Learned estimates of DFT results:

formula  space group  functional  excess of the least direct gap over the band gap by DD-r2SCANH [eV]
Mg3MoO6  R-3  ML-DD-r²SCANH with spin-orbit coupling  0.05